ML-r2SCAN+rVV10 gives melt-quenched amorphous As-Se-Ge (31 at.% Se and 27 at.% Ge, balance As) (remark: a learned potential made the glass) an E_form of -0.02 eV atom⁻¹.